Machine-learning estimates, not calculations

monoclinic HfO2, La substituting for Hf and one O atom in place of a host Hf atom on neighbouring sites by ML-predicted HSE06 (remark: shallow levels aren't counted) => position of the -2/-3 level above the VBM 3.59 eV